Predictions of a model fitted to DFT for real and hypothetical materials (not calculations)

ML-r2SCAN+rVV10 run on P6222 TaGe2(0001) on Fm-3m TiC(100) (remark: this method failed a lab check) finished: work of separation = 2.75 J/m²